Machine-learning estimates, not calculations

When the Hf_Al-K_Al complex in α-Al2O3 is calculated with surrogate HSE06 (remark: shallow levels aren't counted), the transition level above valence band (+3/+2) is 0.05 eV. When the La_Si-N_O complex in sinoite (Si2N2O) is calculated with surrogate HSE06 (remark: shallow levels aren't counted), the transition level above valence band (+2/+1) is 0.86 eV. We ran ML-predicted HSE06 on the Ca_Ti-S_O complex in anatase (TiO2) (remark: shallow levels aren't counted) and found that its transition level above valence band (+4/+2) is 1.96 eV. We ran ML-HSE06 on the Cu_i-K_i complex in α-quartz SiO2 in P3221, No. 154 (remark: shallow levels aren't counted) and found that its transition level above valence band (+3/+2) is 0.94 eV. We ran estimated HSE06 on the I_O-Sn_Mg complex in MgO in Fm-3m, No. 225 (remark: shallow levels aren't counted) and found that its transition level above valence band (+3/+1) is 3.97 eV. We ran ML-estimated HSE06 on the Fe_Zr-P_O complex in m-ZrO2 (remark: shallow levels aren't counted) and found that its transition level above valence band (+3/+2) is 2.59 eV. We ran estimated HSE06 on the Be_i-N_i complex in monoclinic HfO2 (remark: shallow levels aren't counted) and found that its transition level above valence band (+3/+1) is 1.8 eV. When Re on Zn's site next to interstitial Cr in zinc-blende ZnS in F-43m is calculated with surrogate HSE06 (remark: shallow levels aren't counted), the transition level above valence band (+3/+2) is 0.37 eV. We ran ML-predicted HSE06 on the Co_i-H_i complex in cubic diamond (C) (remark: shallow levels aren't counted) and found that its transition level above valence band (+2/+1) is 0.02 eV. When the Fe_Al-Va_N complex in 2H-AlN is calculated with ML-estimated HSE06 (remark: shallow levels aren't counted), the transition level above valence band (+2/+1) is 1.16 eV. When the B_C-Se_Si complex in 4H-SiC is calculated with ML-HSE06 (remark: shallow levels aren't counted), the transition level above valence band (0/-1) is 2.79 eV. When the Sb_Si-Ge_i complex in zinc blende Si0.5Ge0.5 in F-43m, No. 216 (atomically ordered alloy) is calculated with surrogate HSE06 (remark: shallow levels aren't counted), the transition level above valence band (+3/+1) is 0.14 eV.